Estimates, from a fitted model

ML-estimated bandgap [eV]
ZnDyRbS<sub>3</sub>: 3.27
Nb<sub>2</sub>SnPb<sub>3</sub>O<sub>9</sub>: 3.08
AgAlP<sub>2</sub>Se<sub>6</sub>: 2.15
Ba2EuAs2O8: 2.76
BaY2S4 (Fd-3m): 2.90
KSr2Nb3O10 (P21/m): 3.38
NiO<sub>2</sub>Sc<sub>0.05</sub>Y<sub>0.95</sub>: 1.82
Sr<sub>3</sub>NaSbO<sub>6</sub>: 4.21
Li<sub>0.2</sub>Zn<sub>0.29</sub>Ge<sub>1.71</sub>Ga<sub>0.8</sub>N<sub>3</sub>: 3.20
NaIn<sub>0.98</sub>Al<sub>0.02</sub>SnS<sub>4</sub>: 2.43
Y3AlO6: 6.27
rubidium thulium double tungstate: 4.21
Cs<sub>0.06</sub>Rb<sub>1.94</sub>S: 2.73
TlTbSe<sub>0.3</sub>S<sub>1.7</sub>: 1.86
Ba<sub>1.764</sub>H<sub>2.529</sub>Br<sub>0.6</sub>I<sub>0.4</sub>: 3.13
Ti0.8Pt0.2O2: 2.24
Ho<sub>2</sub>ZnSi<sub>3</sub>MoO<sub>12</sub>: 3.07
COCr: 1.43
La0.01Nd0.99O4 (P4/mbm): 3.01
CuBiS<sub>0.9</sub>Te<sub>0.1</sub>O: 0.98
Mg3Mn0.97Ga0.03Te4: 2.87
K<sub>0.96</sub>Ag<sub>0.04</sub>YbSiS<sub>4</sub>: 2.18
K<sub>2</sub>Si<sub>1.2</sub>Ge<sub>0.8</sub>Te<sub>5</sub>: 1.10
I<sub>6</sub>Mn<sub>4</sub>Se: 3.48
As<sub>1.9</sub>P<sub>0.1</sub>O<sub>3</sub>: 4.00
CoSb<sub>2</sub>Se<sub>4</sub>: 0.61
SnIn<sub>2</sub>Ba<sub>6</sub>Se<sub>11</sub>: 2.07
Nb<sub>0.08</sub>VP<sub>0.92</sub>O<sub>4</sub>: 1.94
AlNa<sub>2</sub>RbP<sub>2</sub>: 1.95
La<sub>7</sub>LuO<sub>12</sub>: 5.35
ZnCr<sub>0.63</sub>Fe<sub>1.37</sub>O<sub>4</sub>: 1.81
Bi<sub>0.8</sub>As<sub>1.2</sub>YO<sub>4</sub>Cl: 2.55